fwiw the ML-estimated volume per atom of Pu3Al22 is 17.8 Å³ per atom